Surrogate-model predictions

With ML-predicted DFT-HSE06, we obtain for Al on Si's site next to interstitial Mn in diamond cubic Si (Fd-3m) a binding energy (positive if they attract) (Al_Si(-1) + Mn_i(+1) → Al_Si–Mn_i(0)) of 0.73 eV.
Calculations on Re_Hf-Ag_Hf in monoclinic HfO2 (P2_1/c, No. 14) with estimated DFT-HSE06 yield a binding energy (positive if they attract) (between neutral defects) of 5.65 eV.
With ML-estimated DFT-HSE06, we obtain for O_C-Mg_C in 4H-SiC a binding energy (positive if they attract) (Fermi level at the conduction band's bottom) of 1.45 eV.